Approximate values from a learned model for known or invented materials

ML-r2SCAN+rVV10 with HSE06 band edges run on Fd-3m MgAl2O4(110) deposited on P21 HfZrO4(001) [ferroelectric hafnia (100)] finished: VBM of MgAl2O4 relative to HfZrO4 = -0.17 eV
ML-r2SCAN+rVV10 with HSE06 band edges run on P4/nmm BaHCl(001) deposited on Pm-3m RbCaF3(100) finished: VBM of BaHCl relative to RbCaF3 = 3.44 eV
ML-r2SCAN+rVV10 with HSE06 band edges run on Fm-3m CeO2(111) deposited on Fm-3m CdF2(110) finished: VBM of CeO2 relative to CdF2 = 1.95 eV
ML-r2SCAN+rVV10 with HSE06 band edges run on P42/mnm RuIn3(101) deposited on Fd-3m C(110) finished: VBM of RuIn3 relative to C = 0.85 eV
ML-r2SCAN+rVV10 with HSE06 band edges run on I-42d AgInS2(110) deposited on R-3m Bi2GeTe4(0001) finished: VBM of AgInS2 relative to Bi2GeTe4 = -0.59 eV
ML-r2SCAN+rVV10 with HSE06 band edges run on C2/m Lu2Si2O7(010) deposited on I-42d AgAlS2(101) finished: VBM of Lu2Si2O7 relative to AgAlS2 = -1.90 eV
ML-r2SCAN+rVV10 with HSE06 band edges run on I4/mmm SnF4(001) deposited on P-3m1 Hf2N2S(0001) finished: VBM of SnF4 relative to Hf2N2S = -5.40 eV
ML-r2SCAN+rVV10 with HSE06 band edges run on R-3m Th3N4(01-15) deposited on P42/mnm TiO2(110) finished: VBM of Th3N4 relative to TiO2 = 2.43 eV
ML-r2SCAN+rVV10 with HSE06 band edges run on I4122 CdAs2(100) deposited on I-42d CuInSe2(103) finished: VBM of CdAs2 relative to CuInSe2 = 0.10 eV
ML-r2SCAN+rVV10 with HSE06 band edges run on Fm-3m PbTe(110) deposited on Pm-3m Na3OCl(110) finished: VBM of PbTe relative to Na3OCl = 1.35 eV
ML-r2SCAN+rVV10 with HSE06 band edges run on Fm-3m CdF2(110) deposited on F-43m ScPdSb(110) finished: VBM of CdF2 relative to ScPdSb = -5.23 eV
ML-r2SCAN+rVV10 with HSE06 band edges run on R-3m AgInO2(11-20) deposited on P-3m1 MgBr2(0001) finished: VBM of AgInO2 relative to MgBr2 = 2.60 eV
ML-r2SCAN+rVV10 with HSE06 band edges run on F-43m CdTe(110) deposited on P2/c LuTaO4(010) finished: VBM of CdTe relative to LuTaO4 = 3.19 eV
ML-r2SCAN+rVV10 with HSE06 band edges run on P-1 In4Sn3O12(001) deposited on P4bm Ba2TiSi2O8(110) finished: VBM of In4Sn3O12 relative to Ba2TiSi2O8 = 0.11 eV
ML-r2SCAN+rVV10 with HSE06 band edges run on R-3 CaPtF6(01-12) deposited on Pm-3m SrTiO3(100) finished: VBM of CaPtF6 relative to SrTiO3 = -1.16 eV
ML-r2SCAN+rVV10 with HSE06 band edges run on P-3m1 Ge2Sb2Te5(0001) deposited on P-31m PbSb2O6(10-11) finished: VBM of Ge2Sb2Te5 relative to PbSb2O6 = 2.24 eV
ML-r2SCAN+rVV10 with HSE06 band edges run on Fm-3m K2PdCl6(111) deposited on F-43m InSb(110) finished: VBM of K2PdCl6 relative to InSb = -1.85 eV
ML-r2SCAN+rVV10 with HSE06 band edges run on Fm-3m ThO2(111) deposited on I-42m Zr3GeO8(001) finished: VBM of ThO2 relative to Zr3GeO8 = 0.57 eV
ML-r2SCAN+rVV10 with HSE06 band edges run on P-3m1 BaMg2P2(10-11) deposited on Fd-3m CoAl2O4(100) finished: VBM of BaMg2P2 relative to CoAl2O4 = 1.76 eV
ML-r2SCAN+rVV10 with HSE06 band edges run on P2/c ScNbO4(11-1) deposited on Pnma SrCaGe(001) finished: VBM of ScNbO4 relative to SrCaGe = -4.46 eV
ML-r2SCAN+rVV10 with HSE06 band edges run on I41/amd TbVO4(100) deposited on I4/mmm Pr2O2Te(101) (remark: 4f levels left out) finished: VBM of TbVO4 relative to Pr2O2Te = -3.89 eV
ML-r2SCAN+rVV10 with HSE06 band edges run on F-43m BAs(111)B deposited on Fm-3m HgF2(111) finished: VBM of BAs relative to HgF2 = 2.41 eV
ML-r2SCAN+rVV10 with HSE06 band edges run on P2/c YTaO4(010) on Pnnm FeSe2(001) finished: VBM of YTaO4 relative to FeSe2 = -3.34 eV
ML-r2SCAN+rVV10 with HSE06 band edges run on Fm-3m ScN(100) on I-42d CuGaSe2(110) finished: VBM of ScN relative to CuGaSe2 = -0.15 eV
ML-r2SCAN+rVV10 with HSE06 band edges run on Cmcm MgTi2O5(001) deposited on P31c Si3N4(10-10), coincidence cell 2 finished: VBM of MgTi2O5 relative to Si3N4 = -1.92 eV
ML-r2SCAN+rVV10 with HSE06 band edges run on F-43m InAs(111)A on I4/mcm Ba3SiO5(110) finished: VBM of InAs relative to Ba3SiO5 = 2.09 eV
ML-r2SCAN+rVV10 with HSE06 band edges run on Fm-3m KBr(110) deposited on P212121 Ag2GeO3(001) finished: VBM of KBr relative to Ag2GeO3 = -1.63 eV
ML-r2SCAN+rVV10 with HSE06 band edges run on Cmc21 HfGeTe4(010) deposited on P63mc MgTe(11-20) finished: VBM of HfGeTe4 relative to MgTe = 1.13 eV
ML-r2SCAN+rVV10 with HSE06 band edges run on F-43m GaAs(110) deposited on P42/mnm MgF2(110) finished: VBM of GaAs relative to MgF2 = 6.37 eV
ML-r2SCAN+rVV10 with HSE06 band edges run on R-3m Ca2PI(10-11) deposited on P63mc InN(10-10) finished: VBM of Ca2PI relative to InN = 0.60 eV
ML-r2SCAN+rVV10 with HSE06 band edges run on Fm-3m MgS(100) deposited on P42/mnm MgF2(100) finished: VBM of MgS relative to MgF2 = 5.29 eV
ML-r2SCAN+rVV10 with HSE06 band edges run on I4/mmm Bi2O2Se(103) deposited on Fm-3m YN(100) finished: VBM of Bi2O2Se relative to YN = -0.53 eV